Estimates for ideal, clean interfaces

With ML-estimated r2SCAN+rVV10, we obtain for Ce (001) on top of OsO2 (110) (rutile structure) (remark: this method has passed no lab check, and failed one on pairs that react) an ideal work of separation of 5.34 J m⁻².
Calculations on Fm-3m Al (100) grown on Fm-3m LaS (100) with ML-estimated r2SCAN+rVV10 yield an ideal work of separation of 1.29 J m⁻².
Calculations on Fm-3m Pt(100) on Pa-3 CuS2(100) with ML-estimated r2SCAN+rVV10 yield an ideal work of separation of 2.36 J m⁻².
Calculations on Fm-3m LaTe(100) on P63/mmc Ti2InN(10-10) with ML-estimated r2SCAN+rVV10 yield an ideal work of separation of 1.04 J m⁻².
With ML-estimated r2SCAN+rVV10, we obtain for Pm-3m NiAl (111) grown on I4/mcm BaTe2 (112) (remark: this method failed a lab check: work of separation) an ideal work of separation of 1.39 J m⁻².
Calculations on Cmcm HfTe5 (010) grown on Fm-3m PtSn2 (111) with ML-estimated r2SCAN+rVV10 yield an ideal work of separation of 0.35 J m⁻².
Calculations on I4/mmm VNi3 (112) grown on R-3m MgCN2 (01-12) with ML-estimated r2SCAN+rVV10 (remark: this method failed a lab check: work of separation) yield an ideal work of separation of 1.17 J m⁻².
Calculations on R3m BaTiO3 (11-20) grown on Pnma CaTiO3 (001) with ML-estimated r2SCAN+rVV10 yield an ideal work of separation of 2.64 J m⁻².
With ML-estimated r2SCAN+rVV10, we obtain for Fm-3m HoTe (100) grown on Fm-3m PbS (100) (remark: this method failed a lab check: work of separation) an ideal work of separation of 1.03 J m⁻².
Calculations on Fm-3m Co2FeAl (100) grown on P-43m Cu3TaS4 (110) with ML-estimated r2SCAN+rVV10 (remark: this method failed a lab check: work of separation) yield an ideal work of separation of 1.95 J m⁻².
With ML-estimated r2SCAN+rVV10, we obtain for P6/mmm NbAu2(11-20) on Pmmn TaNi3(010) an ideal work of separation of 4.25 J m⁻².
Calculations on Fm-3m HgF2 (110) grown on Fm-3m LiBr (100) with ML-estimated r2SCAN+rVV10 yield an ideal work of separation of 0.94 J m⁻².